- Pd4GaSn (001) (#26): ML-r²SCAN surface energy 1.30 J/m²
- MgRuGa (021) (#63): ML-r²SCAN surface energy 1.42 J/m²